Estimated by a model fitted to DFT

- beta-Si3N4 (P6_3/m, hexagonal), Hf_Si-In_Si associate: ML-predicted HSE06 (remark: shallow levels aren't counted) transition level above valence band (-2/-3) 5.33 eV
- corundum (Al2O3), K_Al-Y_Al associate: ML-HSE06 (remark: shallow levels aren't counted) transition level below conduction band (+3/+2) 8.02 eV
- baddeleyite-type HfO2, As_Hf-S_O associate: ML-estimated HSE06 binding energy (positive if they attract) (between neutral defects) 1.28 eV
- monoclinic ZrO2 (P21/c), Zr on O's site next to interstitial N: estimated HSE06 binding energy (positive if they attract) (Zr_O(+1) + N_i(-2) → Zr_O–N_i(-1)) 2.1 eV